ML-r²SCAN gives Li2H2Br3F (space group Fmm2) an effective hole mass of 1.6 m0. ML-r²SCAN+D3 gives non-crystalline GaGeSiTe (atomic ratio Ga:Ge:Si:Te = 5:23:18:54) (remark: a learned potential made the glass) an estimated bandgap without tail states of 1.1 eV. ML-r²SCAN gives the Al2O3/largely disordered La interface (remark: a learned potential made the glass; this method failed a lab check) an eWF of 3.4 eV. ML-r²SCAN gives SnCa5Si2O8I4 (space group P1) a CBM effective mass of 1.7 m0. ML-r²SCAN+rVV10 gives amorphous Sb81Sn16Si3 oxide (remark: a learned potential made the glass) a Young modulus of 82 GPa. ML-r²SCAN gives non-crystalline AlCoN (atomic ratio Al:Co:N = 76:6:18) (remark: a learned potential made the glass; the modulus is about 15% above a fully relaxed glass's) a Young modulus of 123 GPa. an ML model of a dielectric-dependent hybrid + spin-orbit coupling gives β-AlGaO3/β-Al0.25In0.25Ga1.5O3, (−201) orientation, at the in-plane lattice constant of β-Al0.75Ga1.25O3 (remark: this method failed a lab check) an electron barrier from the first layer into the second layer of -0.8 eV. ML-r²SCAN predicts that Sn6SiO8 (space group P63mc) has an effective hole mass of 2.4 m0. ML-HSE06 + spin-orbit coupling predicts that InSb/In0.5Al0.125Ga0.375Sb, (001) orientation, at the in-plane lattice constant of GaSb (remark: this method failed a lab check) has a hole barrier from the first layer into the second layer of 0.2 eV. ML-r²SCAN predicts that Cu2RhGe (space group Fm-3m) has an average linear thermal expansion coefficient at 300 K of 17 ppm/°C. ML-r²SCAN+rVV10 gives Mo3VTe8 (space group P-6m2) an ω_p of 0.9 eV. ML-r²SCAN predicts that Pd3Ir2Ni2Cu2 (space group C2/m) has an ω_p of 3.9 eV. ML-r²SCAN, from the Fermi surface gives Ru4HfGe2 (space group P42/mnm) a ⟨ħω_p⟩ of 3.2 eV. ML-r²SCAN predicts that Mo5NbTa2 (space group I4/mmm) has an E_f of -0.1 eV per atom. ML-r²SCAN with HSE06's shift predicts that non-crystalline Zr17.6Ti13.1Ba3.8O65.4 (remark: a learned potential made the glass; this method failed a lab check) has an estimated Tauc gap of 4.4 eV. ML-HSE06 + spin-orbit coupling predicts that In0.0625Ga0.9375As0.6875P0.3125/In0.1875Al0.3125Ga0.5P, (001) orientation, at the in-plane lattice constant of AlAs (remark: this method failed a lab check) has an electron barrier from the first layer into the second layer of 0.0 eV.